# Predictions of a model fitted to DFT (not calculations)

[an ML model of a learned potential] amorphous Si59Al35La6 oxide: density = 2.64 g cm⁻³
[an ML model of a learned potential] amorphous Si22Sb13Te54Se11: density = 4.58 g cm⁻³
[an ML model of a learned potential] amorphous Si0.56Al0.44O1.251N0.353: density = 2.67 g cm⁻³
[an ML model of a learned potential] amorphous 71SiO2–19.4Al2O3–9.7Ta2O5 (mol%): density = 3.10 g cm⁻³
[an ML model of a learned potential] amorphous Si17As24Te33Se26: density = 4.26 g cm⁻³
[an ML model of a learned potential] amorphous Ge16Te52Se32: density = 4.94 g cm⁻³
[an ML model of a learned potential] amorphous Y0.52Si0.48O1.119N0.414: density = 4.15 g cm⁻³
[an ML model of a learned potential] amorphous 69.3SiO2–30.7Sc2O3 (mol%): density = 2.90 g cm⁻³